Predictions of a model fitted to DFT

Calculations on hexagonal Ru(0001)/PbFCl-type LaSF(001) with ML-r2SCAN+rVV10 (remark: this method failed a lab check) yield a separation work of 1.9 J m-2.